Surrogate-model predictions

Si (100) with a Cu2ZnSnS4 (100) overlayer was studied in estimated r2SCAN+rVV10, where its interfacial work of separation equals 1.96 J/m².
I4/m Ti5Se4(100) on Pnnm Pd2B(110) was studied in estimated r2SCAN+rVV10, where its interfacial work of separation equals 1.15 J/m².
Within estimated r2SCAN+rVV10, K3As (10-10) with a Co2MnGa (110) overlayer (remark: this method failed a lab check: work of separation) is found to have an interfacial work of separation of 1.03 J/m².
Im-3m V(111) on R3m MoS2(0001) was studied in estimated r2SCAN+rVV10 (remark: this method failed a lab check: work of separation), where its interfacial work of separation equals 2.17 J/m².